# Learned estimates of DFT results for materials that may not exist (not first-principles results)

CuNi<sub>5</sub> (space group Cmmm) / ML-DFT-PBEsol / bulk resistivity at room temperature: 2.64 μΩ cm
Ru4GaGe3 (space group Im-3m) / ML-DFT-r2SCAN / bulk resistivity at room temperature: 6.2 μΩ cm
Th3Co9H8 (space group P-1) / ML-DFT-r2SCAN / bulk resistivity at room temperature: 77 μΩ cm
PdAsS (space group P213) / ML-DFT-r2SCAN / bulk resistivity at room temperature: 51 μΩ cm
Cr<sub>15</sub>In<sub>2</sub>Mo<sub>3</sub>N<sub>20</sub> (space group P-6m2) / ML-DFT-r2SCAN / bulk resistivity at room temperature: 51 μΩ cm
IrPtCa (space group P6<sub>3</sub>/mmc) / ML-DFT-PBEsol / bulk resistivity at room temperature: 22.9 μΩ cm
Tb<sub>2</sub>InGe<sub>2</sub> (space group P4/mbm) / ML-DFT-r2SCAN / bulk resistivity at room temperature: 46.4 μΩ cm
Sc<sub>12</sub>MoRu<sub>10</sub> (space group Cm) / ML-DFT-r2SCAN / bulk resistivity at room temperature: 20.8 μΩ cm
TiNb<sub>3</sub>In<sub>2</sub>C<sub>2</sub> (space group C2/m) / ML-DFT-PBEsol / bulk resistivity at room temperature: 28.4 μΩ cm
Ti<sub>2</sub>InC MAX phase / ML-DFT-r2SCAN / bulk resistivity at room temperature: 11.5 μΩ cm
ZnGa<sub>2</sub>Pd<sub>3</sub>Rh<sub>6</sub> (space group Pmmm) / ML-DFT-PBEsol / bulk resistivity at room temperature: 24.7 μΩ cm
MgPt2In2 (space group Pmmn) / ML-DFT-r2SCAN / bulk resistivity at room temperature: 10.3 μΩ cm
La2Fe4CuB4 (space group No. 12) / ML-DFT-r2SCAN / bulk resistivity at room temperature: 95 μΩ cm
HoScHfN3 (space group P3m1) / ML-DFT-r2SCAN / bulk resistivity at room temperature: 14.5 μΩ cm
In2AuTe (space group No. 166) / ML-DFT-r2SCAN / bulk resistivity at room temperature: 23.5 μΩ cm
Cu<sub>3</sub>GaSn<sub>2</sub> (space group P6/mmm) / ML-DFT-r2SCAN / bulk resistivity at room temperature: 10.3 μΩ cm
Y8V2GaSN6 (space group Pnma) / ML-DFT-r2SCAN / bulk resistivity at room temperature: 75 μΩ cm
DyCo3NiC (space group No. 191) / ML-DFT-r2SCAN / bulk resistivity at room temperature: 53 μΩ cm
LaY<sub>4</sub>Se<sub>5</sub> (space group C2/m) / ML-DFT-r2SCAN / bulk resistivity at room temperature: 45.4 μΩ cm
La<sub>4</sub>YS<sub>5</sub> (space group I-43d) / ML-PBEsol + SOC / bulk resistivity at room temperature: 41.3 μΩ cm
SrAu<sub>2</sub>Ni (space group R-3m) / ML-DFT-r2SCAN / bulk resistivity at room temperature: 16.7 μΩ cm
NbRh4Ga2Si (space group P4/mmm) / ML-DFT-r2SCAN / bulk resistivity at room temperature: 29.8 μΩ cm
Lu7Ge (space group Pm-3) / ML-DFT-r2SCAN / bulk resistivity at room temperature: 131 μΩ cm
Ir<sub>3</sub>H (space group Pm-3m) / ML-DFT-PBEsol / bulk resistivity at room temperature: 9.0 μΩ cm